Surrogate-model predictions

crystal	functional	remark	work of separation [J/m²]
cubic IrAs₃ (110) with a cubic SrCl₂ (110) overlayer	ML-estimated r²SCAN+rVV10	-	0.6
cubic Ca₃BiN (100) with a cubic NaBr (100) overlayer	ML-estimated r²SCAN+rVV10	-	0.5
Fm-3m PrH2(110) on R-3m KNdTe2(10-14)	ML-estimated r²SCAN+rVV10	this method failed a lab check: work of separation	0.7
Na (110) in contact with rutile-type RuO₂ (100)	ML-estimated r²SCAN+rVV10	this method has passed no lab check, and failed one on pairs that react	2
cubic YRh₂ (110) with a cubic LuRh₂ (100) overlayer	ML-estimated r²SCAN+rVV10	-	3.6
cubic Li₂Se (111) with a cubic BeSe (100) overlayer	ML-estimated r²SCAN+rVV10	-	0.8
orthorhombic LaRh (001) with a hexagonal Ta₃AlC₂ (0001) overlayer	ML-estimated r²SCAN+rVV10	-	3.3
TiSi₂ (010) (Cmcm) with a cubic LaMg₃ (100) overlayer	ML-estimated r²SCAN+rVV10	-	2.3
tetragonal BaS₃ (100) with a tetragonal Pt₂Si (101) overlayer	ML-estimated r²SCAN+rVV10	this method failed a lab check: work of separation	1.2
tetragonal Ti₅Se₄ (110) with a monoclinic NbAs₂ (101̄) overlayer	ML-estimated r²SCAN+rVV10	-	1
trigonal Tm₂O₂S (0001) with a tetragonal SnO₂ (100) overlayer	ML-estimated r²SCAN+rVV10	-	1.4
tetragonal CuInS₂ (101) with an orthorhombic KAs (010) overlayer	ML-estimated r²SCAN+rVV10	-	0.5
tetragonal Sr₄P₂O (001) with a cubic YRh₂ (100) overlayer	ML-estimated r²SCAN+rVV10	this method failed a lab check: work of separation	1.8
cubic BP (110) with an orthorhombic LaScO₃ (001) overlayer	ML-estimated r²SCAN+rVV10	-	1.9
orthorhombic Cu₂MgSiS₄ (010) with an orthorhombic CoB (110) overlayer	ML-estimated r²SCAN+rVV10	this method failed a lab check: work of separation	1.8
cubic LiH (100) with a hexagonal YbSi₂ (112̄0) overlayer	ML-estimated r²SCAN+rVV10	this method failed a lab check: work of separation	0.6
cubic CrN (100) with a monoclinic Ca₃WO₆ (001) overlayer	ML-estimated r²SCAN+rVV10	-	2
cubic Nb₃Te (111) with a hexagonal Pm (0001) overlayer	ML-estimated r²SCAN+rVV10	-	2.9
tetragonal ZrSiSe (001) with an orthorhombic Cu₃Ge (001) overlayer	ML-estimated r²SCAN+rVV10	-	0.8
P6/mmm YSi2(10-11) on I41/amd Sn(100)	ML-estimated r²SCAN+rVV10	-	1.2
P63/mmc NbSe2(0001) on Fm-3m PaAs(100)	ML-estimated r²SCAN+rVV10	-	1.6
cubic Ca₂Ta₂O₇ (110) with a cubic LiBr (110) overlayer	ML-estimated r²SCAN+rVV10	-	0.6
rhombohedral Y₆WO₁₂ (101̄1) with a cubic Cu (111) overlayer	ML-estimated r²SCAN+rVV10	this method failed a lab check: work of separation	1.2
tetragonal Na₂HgO₂ (110) with a cubic K (110) overlayer	ML-estimated r²SCAN+rVV10	this method failed a lab check: work of separation	0.6
cubic BaZrO₃ (100) with a monoclinic BiO₂ (100) overlayer	ML-estimated r²SCAN+rVV10	-	0.7
tetragonal MnPd (110) with a hexagonal AuSn (101̄1) overlayer	ML-estimated r²SCAN+rVV10	-	2.4
P-4m2 InGaSb2(001) [zincblende (100)] on R-3m CuAlO2(01-12)	ML-estimated r²SCAN+rVV10	-	0.5
Ba(110) on LaScO3(100) (orthorhombic perovskite structure)	ML-estimated r²SCAN+rVV10	this method failed a lab check: a work of adhesion's change between two substrates	0.8
monoclinic HfSe₃ (001) with a cubic Na (100) overlayer	ML-estimated r²SCAN+rVV10	this method failed a lab check: work of separation	1.1
orthorhombic Gd₃GaO₆ (110) with a cubic PdCu₃ (100) overlayer	ML-estimated r²SCAN+rVV10	this method failed a lab check: work of separation	1.1
Fm-3m NbN(100) on Fm-3m ThP(100)	ML-estimated r²SCAN+rVV10	-	1.3
tetragonal BaAu₂O₄ (112) with an orthorhombic BaH₂ (011) overlayer	ML-estimated r²SCAN+rVV10	-	3.1